Output of a DFT surrogate for materials that may not exist (not first-principles results):

mercury(II) metavanadate (#162) / ML-r2SCAN+rVV10 / effective mass of electrons: 1.38 m_e
C10H10Cl2N2OS (#2) / ML-r2SCAN+rVV10 / effective mass of electrons: 5.9 m_e
Mg2Y2O5 (P1) / ML-r2SCAN / effective mass of electrons: 0.56 m_e
BaInIO6 (#15) / ML-r2SCAN / effective mass of electrons: 0.57 m_e
Ba2Sr3Nb5In5O25 (P1) / ML-r2SCAN / effective mass of electrons: 1.68 m_e
rubidium neodymium molybdenum oxide Rb7NdMo2O11 (#1) / ML-r2SCAN / effective mass of electrons: 2.67 m_e
BaGaO(BO3) (#4) / ML-r2SCAN / effective mass of electrons: 0.50 m_e
KBeCdBrF4 (#11) / ML-r2SCAN+rVV10 / effective mass of electrons: 0.57 m_e
tin titanium oxide Sn6TiO8 (#186) / ML-r2SCAN / effective mass of electrons: 0.85 m_e
H5C5N2 (#146) / ML-r2SCAN+rVV10 / effective mass of electrons: 4.7 m_e
sodium manganese cobalt sulfide Na2MnCo2S6 (#12) / ML-r2SCAN / effective mass of electrons: 2.07 m_e
lithium yttrium indium oxide Li2YInO4 (#166) / ML-r2SCAN / effective mass of electrons: 0.46 m_e
PbMgNiO4 (Imma) / ML-r2SCAN+U / effective mass of electrons: 0.33 m_e
Fr2AlHgBiO5 (#2) / ML-r2SCAN / effective mass of electrons: 1.15 m_e
La2O2(O2) (#71) / ML-r2SCAN / effective mass of electrons: 0.98 m_e
rubidium cerium actinium selenide Rb2CeAcSe4 (#10) / ML-r2SCAN+rVV10 / effective mass of electrons: 24.2 m_e
C4H5F2NO2 (#14) / ML-r2SCAN+rVV10 / effective mass of electrons: 5.5 m_e
Na2Ce2CdGeTe6 (#166) / ML-r2SCAN+rVV10 / effective mass of electrons: 1.67 m_e
lead iridium sulfide PbIr4S8 (#5) / ML-r2SCAN+rVV10 / effective mass of electrons: 1.01 m_e
barium strontium vanadium fluoride BaSr2VF8 (#10) / ML-r2SCAN+U / effective mass of electrons: 0.59 m_e
Be4AlC2N (#156) / ML-r2SCAN+rVV10 / effective mass of electrons: 0.43 m_e
ScNbF10 (P-1) / ML-r2SCAN+rVV10 / effective mass of electrons: 12.3 m_e
Sr6Ca3Si6N14O8 (P-4m2) / ML-r2SCAN / effective mass of electrons: 1.96 m_e
Cs2CaTl2Sn2Br12 (#12) / ML-r2SCAN+rVV10 / effective mass of electrons: 0.67 m_e
MnAl2NiSb2O10 (#55) / ML-r2SCAN+U / effective mass of electrons: 0.40 m_e
ZrICl2 (#63) / ML-r2SCAN+rVV10 / effective mass of electrons: 1.32 m_e
Cr4Ga4TeMo3O24 (#4) / ML-r2SCAN+U / effective mass of electrons: 7.3 m_e
cadmium chromium fluoride CdCrF5 (#15) / ML-r2SCAN+U / effective mass of electrons: 1.45 m_e
NdHTe (P4/nmm) / ML-r2SCAN+rVV10 / effective mass of electrons: 0.33 m_e
C15H11Br2N3Zn (C2/c) / ML-r2SCAN+rVV10 / effective mass of electrons: 7.0 m_e
EuCu2GeS4 (#121) / ML-r2SCAN / effective mass of electrons: 0.47 m_e
WS8Br6 (P-1) / ML-r2SCAN+rVV10 / effective mass of electrons: 4.5 m_e